# Properties predicted by machine learning for materials that may not exist (not first-principles results)

ML-r2SCAN with HSE06 band edges run on Be4B/4H-SiC (0001) Schottky contact (remark: this method failed a lab check) finished: p-SBH = 2.16 eV
ML-r2SCAN with HSE06 band edges run on YAs/4H-SiC (000-1) Schottky contact (remark: this method failed a lab check) finished: p-SBH = 0.62 eV
ML-r2SCAN with HSE06 band edges run on ScCo/4H-SiC (0001) Schottky contact (remark: this method failed a lab check) finished: p-SBH = 1.94 eV
ML-r2SCAN with HSE06 band edges run on VN/CdS (0001) Schottky contact (remark: this method failed a lab check) finished: p-SBH = 1.92 eV
ML-r2SCAN with HSE06 band edges run on Zr2Cu/6H-SiC (0001) Schottky contact (remark: this method failed a lab check) finished: p-SBH = 2.07 eV
ML-r2SCAN with HSE06 band edges run on PdSi/AlGaN2 (0001) Schottky contact (remark: this method failed a lab check) finished: p-SBH = 2.39 eV
ML-r2SCAN with HSE06 band edges run on Cr3Ga/ZnS (001) Schottky contact (remark: this method failed a lab check) finished: p-SBH = 2.13 eV
ML-r2SCAN with HSE06 band edges run on MoNi4/GaN (0001) Schottky contact (remark: this method failed a lab check) finished: p-SBH = 1.97 eV